Task: estimate the ML-r2SCAN+rVV10 with HSE06 band edges result for the tetragonal MoO2(100)/ZnSnF6(01-12) interface (remark: this method failed a lab check).
Answer: ΦBn 1.46 eV

Q: What does ML-r2SCAN with HSE06's shift give for amorphous Ti83W17 oxide (remark: a learned potential made the glass; this method failed a lab check)?
A: The predicted Tauc gap is 3.95 eV.